Calculated results with some random noise added

| Crystal | Space group | System | Functional | Remark | Result |
|---|---|---|---|---|---|
| Si-I | - | As on Si's site next to Te on Si's site | approximate HSE06 | - | binding energy with the Fermi level at the conduction band's bottom 0.65 eV |
| monoclinic HfO2 | - | Si on the Hf sublattice in the first coordination shell of the W_Hf substitutional defect | approximate HSE06 | some electrons of Si_Hf(-2) may be the host's own; some electrons of W_Hf(-3) may be the host's own | Fermi-level-dependent binding energy at the conduction band's bottom -0.58 eV |
| 4H-SiC | - | B_Si-N_C complex | approximate HSE06 | - | stabilization energy of the pair in B_Si(-1) + N_C(+1) → B_Si–N_C(0) 0.72 eV |
| hexagonal La2O3 | P-3m1 | Ge on La's site next to Si on La's site | approximate HSE06 | - | neutral binding energy 2.86 eV |